Estimates, from a fitted model

# ML-estimated highest phonon frequency [THz]; ML-estimated formation enthalpy [eV atom⁻¹]; ML-estimated hardness H [gigapascals]
titanium iron oxide Ti0.9Fe2.1O4 is 21, -2.18, 6.9
lead manganite (PbMnO3) is 18, -1.62, 5.1
CuMnS6Tb2 is 11, -1.47, 3.6
Co4O8SrZn (Fd-3m) is 21, -1.69, 10
Cs-Al-Ag compound CsAl2Ag is 9.7, -0.08, 2.6
cadmium hafnium molybdenum oxide CdHfMo3O12 is 30, -2.24, 4.8
magnesium tantalum niobium nitride Mg2Ta0.3Nb0.7N3 is 24, -1.26, 11
Mn0.2Fe0.8CO3 is 44, -1.61, 3.4